Estimates, from a fitted model

# ML-estimated refraction index; ML-estimated enthalpy of formation [eV per atom]; ML-estimated shear modulus [GPa]
Li2NaTiF6: 1.41 -3.36 27.2
CsAgSe: 2.29 -0.83 10.4
Iba2 LuBeB5O10: 1.67 -2.94 77
P213 (NH4)2Cd2(SeO4)3: 1.70 -0.92 14.2
Ba0.9878Y0.0122F2.0122: 1.48 -4.20 25.0
TeInCl: 2.44 -0.80 10.1
Ag2MnS2O14Rb12: 1.64 -1.72 12.3
Li2CaCl4H4O2: 1.59 -1.77 12.5
Na2Y4TiO9: 1.94 -3.40 63
YMoN3: 2.82 -0.99 57
Na2Sr2Se3O12: 1.62 -1.78 24.5
Ag4Mg3F10: 1.56 -2.58 30.4
Pb2CoSi2O7: 1.96 -2.21 38.6
Sr3Dy6Fe2Ge3O21: 1.99 -3.02 58
Ag3TbSe3: 3.03 -0.83 19.7
Li3Ca2NbN4: 2.35 -1.06 56